Estimates for ideal, clean interfaces

{"compound": "TaIr3(100)/InGaP2(112) [zincblende (110)] junction", "method": "ML-estimated r2SCAN+rVV10", "remark": "this method failed a lab check: work of separation", "work of separation [J/m²]": 3.73}
{"compound": "TaB2(0001)/SrMg2As2(10-11) junction", "method": "ML-estimated r2SCAN+rVV10", "remark": "this method failed a lab check: work of separation", "work of separation [J/m²]": 1.61}
{"compound": "HoAs(100)/TiB2(10-11) junction", "method": "ML-estimated r2SCAN+rVV10", "work of separation [J/m²]": 1.88}
{"compound": "Y2Ge2O7(001)/RuSb2(101) junction", "method": "ML-estimated r2SCAN+rVV10", "work of separation [J/m²]": 0.89}
{"compound": "Fm-3m Au(110) on Pm-3m YPd3(111)", "method": "ML-estimated r2SCAN+rVV10", "work of separation [J/m²]": 2.77}
{"compound": "Pd(001)/SrSnO3(001)", "method": "ML-estimated r2SCAN+rVV10", "remark": "this method failed a lab check: a work of adhesion's change between two substrates", "work of separation [J/m²]": 1.76}
{"compound": "Fm-3m Pd(100) on I4/mmm Sr2TiO4(001)", "method": "ML-estimated r2SCAN+rVV10", "remark": "this method failed a lab check: work of separation", "work of separation [J/m²]": 1.27}
{"compound": "V(110)/Pd2Si(10-10) junction", "method": "ML-estimated r2SCAN+rVV10", "work of separation [J/m²]": 4.42}
{"compound": "R-3c Ni3C(01-12) on Pm-3m LaMg(110)", "method": "ML-estimated r2SCAN+rVV10", "work of separation [J/m²]": 3.52}
{"compound": "Ba(110) on C-ended W2C(110) (ζ-Fe2N structure)", "method": "ML-estimated r2SCAN+rVV10", "remark": "this method has passed no lab check, and failed one on pairs that react", "work of separation [J/m²]": 2.22}
{"compound": "Ni3B(010)/hexagonal BN(0001) junction", "method": "ML-estimated r2SCAN+rVV10", "remark": "this method failed a lab check: work of separation", "work of separation [J/m²]": 1.26}
{"compound": "Pm-3m HfIr3(100) on Cmc21 Sr2Nb2O7(010)", "method": "ML-estimated r2SCAN+rVV10", "remark": "this method failed a lab check: work of separation", "work of separation [J/m²]": 1.66}
{"compound": "Ir(111)/TaRu(110) junction", "method": "ML-estimated r2SCAN+rVV10", "work of separation [J/m²]": 6.11}
{"compound": "LaZn5(11-21)/Nb2Se(001) junction", "method": "ML-estimated r2SCAN+rVV10", "work of separation [J/m²]": 1.49}
{"compound": "YCo5(10-10)/ZnAl2S4(100) junction", "method": "ML-estimated r2SCAN+rVV10", "remark": "this method failed a lab check: work of separation", "work of separation [J/m²]": 1.89}
{"compound": "Sm2O2Se(01-11)/KLuS2(10-11) junction", "method": "ML-estimated r2SCAN+rVV10", "work of separation [J/m²]": 0.58}
{"compound": "PtSn(10-10)/rhombohedral BaTiO3(11-20) junction", "method": "ML-estimated r2SCAN+rVV10", "remark": "this method failed a lab check: work of separation", "work of separation [J/m²]": 1.05}
{"compound": "Cu2CdGeSe4(001)/LiOH(001) junction", "method": "ML-estimated r2SCAN+rVV10", "work of separation [J/m²]": 0.24}
{"compound": "I4/mmm Sr4As2O(001) on I4/mmm Ba2ZrO4(001)", "method": "ML-estimated r2SCAN+rVV10", "work of separation [J/m²]": 0.66}
{"compound": "LaMg3(111)/CoGa(111) junction", "method": "ML-estimated r2SCAN+rVV10", "work of separation [J/m²]": 3.43}
{"compound": "PtGe2(010)/LaNi2(100) junction", "method": "ML-estimated r2SCAN+rVV10", "work of separation [J/m²]": 2.7}
{"compound": "P6/mmm TaB2(10-11) on Fm-3m Pt(110)", "method": "ML-estimated r2SCAN+rVV10", "work of separation [J/m²]": 4.17}
{"compound": "Pnma IrSi(010) on P-3m1 Ag2F(01-11)", "method": "ML-estimated r2SCAN+rVV10", "work of separation [J/m²]": 2.04}
{"compound": "Zr2InN(0001)/Ba3P2O8(0001) junction", "method": "ML-estimated r2SCAN+rVV10", "remark": "this method failed a lab check: work of separation", "work of separation [J/m²]": 0.45}